Rough figures, taken from calculations and perturbed at random.

When a Ca4As2O(001)/GeAsSe(001) heterostructure is treated with approximate r2SCAN+rVV10 with HSE06 band edges, the valence offset (film less substrate) is 1.3 eV.
This section concerns a H_i-La_Ca pair in α-CaF2 (remark: La_Ca–H_i(+2) is lower with its parts further apart), whose binding energy (positive if they attract) (La_Ca(+1) + H_i(+1) → La_Ca–H_i(+2)) in approximate r2SCAN meta-GGA is -1.65 eV.
For Sb migration by the interstitial mechanism in YF3 (Pnma, orthorhombic, charge +3), the migration barrier (along [0 1 0]) at the approximate r2SCAN meta-GGA level of theory is 1.54 eV.
If approximate HSE06 hybrid DFT is used for tin substituted for gallium or indium at the interface between In0.5Ga0.5P and the GaAs(001) substrate (1.56 × 10¹⁴ atoms per square centimeter), the resulting segregation energy (from the interior of In0.5Ga0.5P) is -0.10 eV.
The approximate r2SCAN meta-GGA functional places the migration barrier (in all three dimensions) for the Ti–vacancy pair moving on the Ga sublattice in gallium phosphide GaP (No. 216, zinc-blende, q=-2) at about 2.10 eV.
Estimated segregation energy (from the interior of Si0.25Ge0.75) for Tl in place of Ge or Si at the interface of Ge on Si0.25Ge0.75(001) (0.79×10¹⁴ per cm²) (remark: the alloy is an ordered stand-in) (approximate r2SCAN meta-GGA): about -0.04 eV.
Turning to a Va_Al-N_O pair in α-Al2O3 (No. 167) (remark: N_O–v_Al(+2) can rearrange into a lower defect; N_O–v_Al can rearrange into a lower defect), the approximate HSE06 hybrid DFT metastable transition level below conduction band (+3/+2) amounts to 7.2 eV.
For N in place of P at the interface of In0.5Al0.5P on In0.5Ga0.5P(001) (1.55×10¹⁴ per cm²), the segregation energy (from the interior of In0.5Al0.5P) at the approximate HSE06 hybrid DFT level of theory is 0.0 eV.
Turning to a Si_C-Mg_Si pair in 4H-SiC, the approximate HSE06 hybrid DFT transition level below conduction band (-1/-2) amounts to about 0.66 eV.
Estimated transition level above valence band (+2/+1) for a Ti_Ga-Be_Ga pair in monoclinic Ga2O3 (remark: the host may rearrange around Be_Ga–Ti_Ga(+2)) (approximate HSE06 hybrid DFT): about 0.27 eV.
The migration barrier (in all three dimensions) obtained with approximate r2SCAN meta-GGA for B_i migration in Pt (No. 225, fcc) is 1.39 eV.
